# Predictions of a model fitted to DFT for materials that may not exist

Sc5Au2Sb in I4/mcm, no. 140, (111) surface
functional: ML-DFT-r2SCAN
E_vac − EF: 3.3 eV

V4AgIr in I422, no. 97, (100) surface
functional: ML-DFT-r2SCAN
E_vac − EF: 4.1 eV

Nb3TiH4 in Pm-3m, no. 221, (110) surface
functional: ML-r2SCAN+rVV10
E_vac − EF: 3.9 eV

SrGdMgHgAu in C2/m, (001) surface
functional: ML-DFT-r2SCAN
E_vac − EF: 2.7 eV

YPtSi in Pnma, (011) surface
functional: ML-DFT-r2SCAN
E_vac − EF: 2.9 eV

Ba3La9Zr6Np2N24 in P-4m2, (112) surface
functional: ML-DFT-r2SCAN
E_vac − EF: 2.7 eV

Ga9Fe10NiGe6B in Amm2, no. 38, (010) surface
functional: ML-DFT-PBEsol
E_vac − EF: 4.6 eV

Y6AsP2Tl3 in C2/m, no. 12, (10-1) surface
functional: ML-r2SCAN+rVV10
E_vac − EF: 3.6 eV

Au6ZnGe in I4/mmm, no. 139, (001) surface
functional: ML-DFT-r2SCAN
E_vac − EF: 4.8 eV

Ge2Pd2In in C2/c, no. 15, (111) surface
functional: ML-DFT-r2SCAN
E_vac − EF: 4.4 eV

Zr6Al2N in P-3m1, no. 164, (10-10) surface
functional: ML-DFT-r2SCAN
E_vac − EF: 3.9 eV

LiNAuAl in F-43m, no. 216, (110) surface
functional: ML-DFT-PBEsol
E_vac − EF: 4.0 eV

Hf4Zr3N in P-1, no. 2, (010) surface
functional: ML-DFT-r2SCAN
E_vac − EF: 3.4 eV

CSb3 in P-3m1, no. 164, (01-11) surface
functional: ML-r2SCAN+rVV10
E_vac − EF: 4.3 eV

Y4In in I4/m, no. 87, (120) surface
functional: ML-DFT-r2SCAN
E_vac − EF: 3.2 eV

LuSc3Si2 in P6/mmm, no. 191, (20-21) surface
functional: ML-DFT-r2SCAN
E_vac − EF: 3.4 eV